Please note that all values here are machine-learned estimates of the indicated method's results, not actual calculations or measurements. Some random noise has been added.

For an extra F atom between lattice sites paired with one Zn atom in place of a host Ca atom at nearest-neighbour distance in fluorite CaF2 (remark: all defects neutral), the defect-defect binding energy at the ML-estimated HSE06 level of theory is 1.4 eV.
ML-estimated HSE06 predicts the defect-pair binding energy (all species neutral, positive for attraction) for the nearest-neighbour pair of the Sb_O substitutional defect and Te substituting for O in La2O3 to be about -0.35 eV.
With the ML-estimated HSE06 functional, the defect-pair binding energy for one In atom in place of a host Ti atom with one P atom in place of a host O atom as its nearest neighbour in TiO2 (P42/mnm) (remark: all defects neutral) works out to about 2.94 eV.
Within the ML-estimated HSE06 approximation, the complex binding energy (sum of the two neutral formation energies minus that of the neutral pair) for Sn occupying one Ge site with the Al_i defect as its nearest neighbour in GeO2 (P3121) takes the value 2.3 eV.
What does ML-estimated HSE06 give for the binding energy of a pair of adjacent defects in β-Si3N4 comprising Te occupying one N site and substitutional Bi on the Si site (remark: all defects neutral)? 3.7 eV.
ML-estimated HSE06 puts the pair binding energy (energy of the isolated neutral defects minus that of the neutral pair) for interstitial Sc immediately neighbouring Mo at a site normally held by Si in hafnon, HfSiO4 at 5.5 eV.
Note on Be on the Si sublattice as a nearest neighbour of interstitial N in 4H-SiC: pair binding energy (neutral charge states, negative if unbound) with ML-estimated HSE06 is about 1.9 eV.
Next is the Cl_N substitutional defect and a single W interstitial side by side in BN (F-43m) (remark: all defects neutral), where ML-estimated HSE06 puts the pairwise binding energy at about 1.07 eV.
The pairwise binding energy obtained with ML-estimated HSE06 for ZnSe containing a single Zn vacancy and an interstitial Nb atom as nearest neighbours (remark: all defects neutral) is 5.0 eV.
Property: binding energy (cost of moving the two defects far apart, all species neutral); system: Nb at an interstitial site and one Te atom in place of a host O atom side by side in ZrSiO4 (I41/amd); ML-estimated HSE06 value: about 0.7 eV.
We report the ML-estimated HSE06 pairwise binding energy for a single Na interstitial paired with O on the C sublattice at nearest-neighbour distance in 3C-SiC (remark: all defects neutral) as about 2.2 eV.
Property: pair dissociation energy (energy needed to split the neutral pair into isolated neutral defects); system: a pair of adjacent defects in WS2 (P63/mmc) comprising one C atom in an interstitial position and Zn at an interstitial site; ML-estimated HSE06 value: about 1.3 eV.
In this work, the pairwise binding energy for a pair of adjacent defects in fluorite CeO2 comprising a single F atom replacing O and the Ce vacancy (remark: all defects neutral) at the ML-estimated HSE06 level is about 2.4 eV.
The ML-estimated HSE06 result for the pair binding energy of the Br_Se substitutional defect with a single Ti interstitial as its nearest neighbour in WSe2 (P63/mmc) (remark: all defects neutral) is 0.0 eV.
The ML-estimated HSE06 value of the pair binding energy for the nearest-neighbour configuration of the N_i defect and a single Fe atom replacing Zr in monoclinic ZrO2 (remark: all defects neutral) is about 2.5 eV.
Note on Pt at an interstitial site captured by a vacancy left by a missing Zr atom in monoclinic ZrO2: pair binding energy (energy of the isolated neutral defects minus that of the neutral pair) with ML-estimated HSE06 is about 8.7 eV.
